Machine-learning estimates, not calculations

| Formula | Symmetry | System | Theory | Energy lowering upon pairing, Mo_Hf(-1) + Hf_i(+1) → Mo_Hf–Hf_i(0) [eV] |
|---|---|---|---|---|
| HfO2 | Pca21 | Mo atom occupying a Hf site next to a Hf atom at an interstitial site | surrogate HSE06 | 2.21 |